Neural-network predictions for possibly hypothetical materials.

| Formula | Theory | Remark | Schottky barrier Φ_n [eV] |
|---|---|---|---|
| 1L PdSe2/PdTe2 interface | ML-r2SCAN+rVV10 with HSE06 band edges | this method failed a lab check | 1.00 |
| 1L MoSSe (S side down)/As(01-12) interface | ML-r2SCAN+rVV10 with HSE06 band edges | this method failed a lab check | 0.28 |